Task: estimate the ML-r2SCAN+rVV10 result for monolayer ZrSe2 contacted by Zn(0001).
Answer: unrelaxed interfacial cleavage energy 0.56 J/m^2

Q: What does ML-r2SCAN+rVV10 give for monolayer SnS on Re(10-10)?
A: The unrelaxed interfacial cleavage energy is 3.11 J/m^2.

Q: What does ML-r2SCAN+rVV10 give for monolayer MoSi2N4 contacted by Td-MoTe2?
A: The unrelaxed interfacial cleavage energy is 0.27 J/m^2.

Q: What does ML-r2SCAN+rVV10 give for monolayer SnS on Zr(0001)?
A: The unrelaxed interfacial cleavage energy is 4.71 J/m^2.

Q: What does ML-r2SCAN+rVV10 give for monolayer ZrSe2 contacted by Ni(100)?
A: The unrelaxed interfacial cleavage energy is 1.55 J/m^2.

Q: What does ML-r2SCAN+rVV10 give for monolayer α-In2Se3 (tetrahedral In down) contacted by Pb(110)?
A: The unrelaxed interfacial cleavage energy is 0.33 J/m^2.

Q: What does ML-r2SCAN+rVV10 give for monolayer GeSe contacted by ZrSiS?
A: The unrelaxed interfacial cleavage energy is 0.36 J/m^2.

Task: estimate the ML-r2SCAN+rVV10 result for monolayer MoTe2 contacted by Ag(100).
Answer: unrelaxed interfacial cleavage energy 0.79 J/m^2